# Properties predicted by machine learning for real and hypothetical materials (not calculations)

With ML-DFT-r2SCAN, we obtain for amorphous Fe70Ba30 oxynitride with 64% N (remark: a learned potential made the glass) a static relative permittivity εr of 15.5.
With ML-DFT-r2SCAN, we obtain for the (010) MnAs4Ga surface (space group C2/m) a surface energy of 0.59 J m⁻².
Calculations on amorphous Si21Se79 with ML-r2SCAN+D3 (remark: a learned potential made the glass) yield a formation energy of -0.22 eV per atom.
Calculations on Pr2(AsO4)I (space group Pna2_1) with ML-r2SCAN+rVV10 yield a rigidity modulus of 30.2 GPa.
With ML-r2SCAN+rVV10 with HSE06 band edges, we obtain for cubic SiC2N4(111) grown on orthorhombic FeP2(010) a valence band offset of SiC2N4 with respect to FeP2 of -1.38 eV.
With ML-r2SCAN+rVV10, we obtain for amorphous lanthanum aluminum tantalum oxide (Al/(La+Al+Ta) = 0.44, Ta/(La+Al+Ta) = 0.05) (remark: a learned potential made the glass) a formation energy of -3.52 eV per atom.
With ML-HSE06 on a learned potential's paths, we obtain for Ir vacancy hopping in Ir2S3 (space group Pbcn) (ion charge: 3, path: the easiest) a migration energy of 3.38 eV.
With ML-DFT-r2SCAN, we obtain for the (110) MgBeSe2 surface (space group Pna2_1) an ionization potential (IP) of 6.41 eV.
With ML-HSE06 + SOC, we obtain for Al0.25Ga0.75As/Ge on GaAs(001) (remark: this method failed a lab check) a valence band offset of Al0.25Ga0.75As with respect to Ge of -0.73 eV.
Calculations on amorphous SiAlYON (20.9 at.% Si, 13 at.% Al, 5.5 at.% Y, 42.4 at.% O and 18.2 at.% N) with ML-r2SCAN+rVV10 (remark: a learned potential made the glass) yield an E of 136 GPa.
With ML-DFT-r2SCAN, we obtain for V2MoSn (space group P4/mmm) an ωp of 2.94 eV.
Calculations on amorphous Ge–S (13 at.% Ge and 87 at.% S) with ML-r2SCAN+rVV10 (remark: a learned potential made the glass) yield a ρ of 2.27 g/cc.
With ML-r2SCAN+U, we obtain for the Cr–U antisite pair in UMn2CrBi2F18 (space group P2_1/c) (charge: 0) a formation energy of a close antisite pair of 1.92 eV.
With ML-r2SCAN+rVV10, we obtain for Rb4PbBr6 (space group R-3c) a hole eff. mass of 6.0 mₑ.
Calculations on NiRhGa (space group P-3m1) with ML-DFT-r2SCAN yield an enthalpy of formation of -0.44 eV per atom.
Calculations on the (110) Ba4Zn surface (space group Pm-3m) with ML-DFT-r2SCAN yield an E_vac − EF of 2.35 eV.